Estimated by a model fitted to DFT

At the ML-estimated r²SCAN+rVV10 level, CaO(100) deposited on tetragonal GeO₂(110) shows an interfacial work of separation of 0.7 J/m2. According to ML-estimated r²SCAN+rVV10, MoP(101̄0) deposited on YCu₅(101̄0) has an interfacial work of separation of 3.34 J/m2. According to ML-estimated r²SCAN+rVV10, Ag₂BaS₂(0001) deposited on MoO₃(100) has an interfacial work of separation of 0.39 J/m2. According to ML-estimated r²SCAN+rVV10, OsSb₂(010) deposited on HfSiO₄(100) has an interfacial work of separation of 0.65 J/m2.